Surrogate-model predictions

IrGe<sub>4</sub>(0001) [P3<sub>1</sub>21] grown on Cu<sub>2</sub>O(111) [Pn-3m] by ML-estimated r2SCAN+rVV10 (remark: this method failed a lab check: work of separation) => work of separation W<sub>sep</sub> 1.8 J m-2
NiTe<sub>2</sub>(0001) [P-3m1] grown on InGaSb<sub>2</sub>(100) [P-4m2] [zincblende (110)] by ML-estimated r2SCAN+rVV10 (remark: this method failed a lab check: work of separation) => work of separation W<sub>sep</sub> 0.4 J m-2
ErAs(100) [Fm-3m] grown on Cu<sub>3</sub>VSe<sub>4</sub>(100) [P-43m] by ML-estimated r2SCAN+rVV10 (remark: this method failed a lab check: work of separation) => work of separation W<sub>sep</sub> 1 J m-2
NdCd(111) [Pm-3m] grown on BeO(0001)B [P6<sub>3</sub>mc] by ML-estimated r2SCAN+rVV10 (remark: this method failed a lab check: work of separation) => work of separation W<sub>sep</sub> 2.2 J m-2
Sb<sub>2</sub>Te(0001) [P-3m1] grown on Ir<sub>2</sub>Si(010) [Pnma] by ML-estimated r2SCAN+rVV10 => work of separation W<sub>sep</sub> 1.6 J m-2
Ge(110) [Fd-3m] grown on RhF<sub>3</sub>(10-14) [R-3c] by ML-estimated r2SCAN+rVV10 => work of separation W<sub>sep</sub> 2.6 J m-2
PbSe(100) [Fm-3m] grown on KAlF<sub>4</sub>(001) [P4/mbm] by ML-estimated r2SCAN+rVV10 => work of separation W<sub>sep</sub> 0.2 J m-2
Fm-3m Al(111) on P63/mmc Tc(0001) by ML-estimated r2SCAN+rVV10 => work of separation W<sub>sep</sub> 4.7 J m-2
C(0001) [P6<sub>3</sub>/mmc] grown on ZnO(0001)B [P6<sub>3</sub>mc] by ML-estimated r2SCAN+rVV10 (remark: this method failed a lab check: work of separation) => work of separation W<sub>sep</sub> 0.5 J m-2
Pm-3m TbHg(111) on I-4 Ti3Ge(110) by ML-estimated r2SCAN+rVV10 => work of separation W<sub>sep</sub> 2.7 J m-2
R-3c LaAlO3(01-12) on I-42d ZnGeP2(100) by ML-estimated r2SCAN+rVV10 => work of separation W<sub>sep</sub> 1.6 J m-2
P63/mmc PtSn(10-10) on P21/m ZrTe3(001) by ML-estimated r2SCAN+rVV10 => work of separation W<sub>sep</sub> 0.6 J m-2
TiAl(101) on W2C(101) (ζ-Fe2N structure) by ML-estimated r2SCAN+rVV10 (remark: this method has passed no lab check, and failed one on pairs that react) => work of separation W<sub>sep</sub> 4.4 J m-2
Sn(110) [I4<sub>1</sub>/amd] grown on ZrSe<sub>3</sub>(001) [P2<sub>1</sub>/m] by ML-estimated r2SCAN+rVV10 (remark: this method failed a lab check: work of separation) => work of separation W<sub>sep</sub> 0.5 J m-2
Ru(10-10) [P6<sub>3</sub>/mmc] grown on PrMg<sub>2</sub>(100) [Fd-3m] by ML-estimated r2SCAN+rVV10 => work of separation W<sub>sep</sub> 3.7 J m-2
Os(0001) [P6<sub>3</sub>/mmc] grown on LaCd(110) [Pm-3m] by ML-estimated r2SCAN+rVV10 => work of separation W<sub>sep</sub> 3.4 J m-2